| Formula | Symmetry | Functional | Remark | Result |
|---|---|---|---|---|
| a-Ge31Sb25Se23S21 (at.%) | - | ML-r2SCAN+rVV10 | a learned potential made the glass | average bond length d_avg 2.520 Å |
| TaMnBaN3 | Cc | ML-r2SCAN + SOC | - | conduction-band spin splitting 18.2 meV |
| ScAlYTi2 | P4/mmm | ML-r²SCAN | - | smallest principal plasma frequency 1.59 eV |
| Ti3Na2O7 | P21/m | ML-r2SCAN + SOC | - | linear spin-splitting coefficient of the conduction band 0.0000 eV Å |